BeInKP2 in P-4m2 was studied in ML-r2SCAN, where its predicted band-gap energy equals 1.32 eV.
Within ML-r2SCAN on a learned potential's paths, vacancy-mediated Cu self-diffusion in CdCu56In7 in P-6m2 (path: the easiest) is found to have a migration energy of 0.63 eV.
Ba and Sn on each other's sites in BaSn in Cmcm (charge: 0) was studied in ML-r2SCAN, where its ΔE for site exchange of a nearby atom pair equals 3.59 eV.
B2FeLiNi in Amm2 was studied in ML-r2SCAN, where its heat of formation equals -0.17 eV/atom.
Ag5Au2Ba2Mg3Y4 in Cmc21 was studied in ML-r2SCAN, where its ωp equals 2.49 eV.
Within ML-r2SCAN+U, CsKUCl6 in P-31c is found to have a hole effective mass of 41 m₀.
Zn as a dilute alloying solute in Sn in I41/amd was studied in ML-r2SCAN, where its solution energy relative to the elemental solute equals 0.35 eV.
Within ML-r2SCAN+rVV10, AsCuIn2Te2 in Cc is found to have an effective mass of electrons of 0.058 m₀.
Within ML-r2SCAN, DyGa2PdRu in I-4m2 is found to have an electrical resistivity at 300 K of 21.9 micro-ohm cm.
Within ML-r2SCAN, a dilute Nb solute in Ru in P63/mmc is found to have a solution energy relative to the elemental solute of -0.55 eV.
Cl5KO4W2 in C2/c was studied in ML-HSE06+D3, where its predicted band-gap energy equals 3.38 eV.
Within ML-r2SCAN+rVV10 with HSE06 band edges, P-421c Pd4Se(001) on Fm-3m LiF(100) (remark: this method failed a lab check) is found to have a ΦBn of 5.58 eV.